Machine-learning estimates, not calculations

| formula | method | remark | work of separation [J/m²] |
|---|---|---|---|
| P6/mmm YCu5(10-10) on Cmc21 MoP2(010) | ML-predicted r2SCAN+rVV10 | - | 2.83 |
| Pm-3m NdB6(111) on Fd-3m YNi2(111) | ML-predicted r2SCAN+rVV10 | - | 2.73 |
| Cu2SnTe3(101)/Al(111) stack | ML-predicted r2SCAN+rVV10 | - | 1.11 |
| TaGe2(0001)/ZnGeN2(010) stack | ML-predicted r2SCAN+rVV10 | this method failed a lab check: work of separation | 2.31 |
| C2/m TaAs2(20-1) on P6/mmm YbSi2(11-21) | ML-predicted r2SCAN+rVV10 | - | 1.63 |
| ZrSiS(001)/ZrRu(110) stack | ML-predicted r2SCAN+rVV10 | - | 2.04 |
| Pm-3m YMg(111) on R-3m LiRhO2(0001) | ML-predicted r2SCAN+rVV10 | this method failed a lab check: work of separation | 2.33 |
| CaCl2(010)/Al2Ge2O7(11-1) stack | ML-predicted r2SCAN+rVV10 | - | 0.57 |
| Pnma PtSi(101) on P63/mcm Hf5Ge3(10-11) | ML-predicted r2SCAN+rVV10 | - | 3.32 |
| LaPt2(110)/ScPtSb(110) stack | ML-predicted r2SCAN+rVV10 | this method failed a lab check: work of separation | 2.27 |
| TaC(100)/V3B2(110) stack | ML-predicted r2SCAN+rVV10 | - | 4.79 |
| Hf5Si3(10-10)/Fe4N(100) stack | ML-predicted r2SCAN+rVV10 | - | 4.72 |
| In(101)/TaN(10-11) (P-6m2) stack | ML-predicted r2SCAN+rVV10 | - | 2.82 |
| Ti3AlN(110)/Y2C3(110) stack | ML-predicted r2SCAN+rVV10 | - | 4.11 |
| Pb(100)/GaGeTe(0001) stack | ML-predicted r2SCAN+rVV10 | this method failed a lab check: work of separation | 0.34 |
| Cs2S3(110)/KHoS2(0001) stack | ML-predicted r2SCAN+rVV10 | - | 0.51 |